Estimates, from a fitted model

For each compound: ML-estimated formation enthalpy [eV atom⁻¹]; ML-estimated highest Γ-point phonon frequency [THz]; ML-estimated total thermal conductivity [W/(m K)]; ML-estimated compression modulus [GPa]
CrBr8, -0.48 11.0 0.92 8.9
Ti0.37Pt1.63, -0.58 6.09 27.6 251
Ti14Pd51, -0.53 6.56 37.8 190
Ca5Se4, -2.04 6.80 2.46 50
Sb4.222B0.05C0.95, 0.29 18.0 2.66 40.6
Zr3Sb, -0.63 7.26 7.3 102
Ba0.453Eu1.359H2.618Br, -1.24 28.5 2.04 31.7
Zr0.582Ti0.388Se2, -1.36 8.34 2.98 38.8